# Estimates from a network trained on simulations for known or invented materials

We ran ML-DFT-r2SCAN on Ca3Ni6Os5 (R-3m) and found that its reflectance (λ = 450 nm) is 57.8 %.